Machine-learning estimates:

## Tm2O2(CN2) [P-3m1]
ML-hybrid DFT (HSE06) results
electronic permittivity: 3.65

## monoclinic Ba<sub>2</sub>GeTe<sub>2</sub>S<sub>2</sub> (10-1) [P2<sub>1</sub>/m, #11]
ML-r2SCAN+rVV10 results
surface energy: 0.37 J/m²